Predictions of a model fitted to DFT for possibly hypothetical materials

When MnCeSi3 (I4mm, No. 107) is calculated with ML-r²SCAN, the rms Fermi velocity is 2.17 ×10⁵ m/s.
When Zn2CoCu2Si2Rh (C222, No. 21) is calculated with ML-r²SCAN, the rms Fermi velocity is 5.04 ×10⁵ m/s.
When La2LiBr6 (P-31m, No. 162) is calculated with ML-r2SCAN+rVV10, the rms Fermi velocity is 1.89 ×10⁵ m/s.
We ran ML-r²SCAN on AlIr3W2 (P4/mmm, No. 123) and found that its rms Fermi velocity is 8.1 ×10⁵ m/s.